melt-quenched amorphous 71P$_2$O$_5$·29Ta$_2$O$_5$ | ML-r²SCAN+rVV10 (remark: a learned potential made the glass) | Young's modulus 65 GPa
Ce5Mg41 (P-3m1) | ML-DFT (r2SCAN) | incompressibility 38.7 GPa
NaBa2LaF8 (I-4m2) | ML-DFT (r2SCAN) | ΔE$_f$ -3.89 eV/atom
Al$_4$CaAs$_4$Se (P3m1, No. 156) | ML-GW (G₀W₀@r²SCAN) | estimated bandgap energy 2.50 eV
V$_6$SrO$_{11}$ (Cc, No. 9) | ML-r²SCAN+U+rVV10 | incompressibility 191 GPa
Au$_5$Na$_3$S$_4$ (R$\bar{3}$m, No. 166) | ML-DFT (r2SCAN) | elastic shear modulus 8.3 GPa
Ta$_2$Sn$_4$Ti$_2$O$_{13}$ (P1, No. 1) | ML-DFT (r2SCAN) | incompressibility 83 GPa
amorphous Ni63Al37 oxide | ML-r²SCAN+rVV10 (remark: a learned potential made the glass) | mass per unit volume 4.51 g/cm^3
SrHF$_3$ (Cmce, No. 64) | ML-DFT (r2SCAN) | estimated bandgap energy 7.71 eV
GaNiYb (001) surface (Pnma, No. 62) | ML-DFT (r2SCAN) | surface energy γ 1.44 J m⁻²
film of crystalline NbPt on ZrO$_2$, with 4.5 interfacial O atoms per nm² | ML-DFT (r2SCAN) (remark: a learned potential made the glass; this method failed a lab check) | effective metal work function 4.25 eV
Ge$_4$SeS$_3$ (P$\bar{1}$, No. 2), nitrogen substituting for selenium | ML-r²SCAN+rVV10 with HSE06 band edges (remark: further charges may be stable) | (−/0) charge transition level above the VBM 0.19 eV
monoclinic Dy2InSi(010) slab (P2_1/m) | an ML model of the study of adsorption in HSE06 (starting from r²SCAN's structures) | HSE06 ΔE$_{ads}$(N) -1.20 eV
melt-quenched amorphous Mg$_{0.68}$Al$_{0.23}$Ta$_{0.09}$O$_{0.761}$N$_{0.326}$ | ML-r²SCAN+rVV10 (remark: a learned potential made the glass) | mass per unit volume 3.78 g/cm^3
GaN covered by Hf$_{0.6}$Be$_{0.4}$O$_{1.37}$N$_{0.15}$ | ML-r²SCAN with hybrid band edges (remark: a learned potential made the glass; this method failed a lab check) | electron tunneling barrier 1.83 eV
R$\bar{3}$m Ba$_3$As$_2$O$_8$(0001)/I$\bar{4}$2d CuGaS$_2$(110) interface, lattice match 2 | ML-r²SCAN+rVV10 with HSE06 band edges | valence band offset ΔE$_v$ (positive if lower in CuGaS$_2$) -1.33 eV
ScKCs$_2$H$_6$ (01$\bar{1}$2) surface (R$\bar{3}$m, No. 166) | ML-DFT (r2SCAN) | surface energy γ 0.22 J m⁻²
Ga$_2$InYS$_6$ (P$\bar{4}$, No. 81) | ML-DFT (r2SCAN) | valence-band hole effective mass 1.68 m_e
ZrC on ZnS(001) | ML-DFT (r2SCAN) | interfacial energy γ -0.17 J m⁻²
YFe$_2$Er (10$\bar{1}$0) surface (P6$_3$/mmc, No. 194) | ML-DFT (r2SCAN) | surface energy γ 1.25 J m⁻²
Ba$_2$Ta$_6$O$_{21}$Se$_2$ (C2/m, No. 12), barium hopping between interstitial positions, ion charge: 2, path: the easiest | ML-HSE06 on a learned potential's paths | E$_{mig}$ 4.19 eV
Mg7BeTe8O32 (P21), (100) surface | ML-DFT (r2SCAN) | surface energy γ 1.12 J m⁻²
Ga$_2$Ca$_2$O$_5$ (10$\bar{1}$) surface (P2$_1$/c, No. 14), from the bulk band edges | ML-hybrid DFT (HSE06) | ionization potential 6.60 eV
RuTh$_3$C$_4$ (021) surface (Pmmm, No. 47) | ML-r²SCAN+rVV10 | surface energy γ 1.53 J m⁻²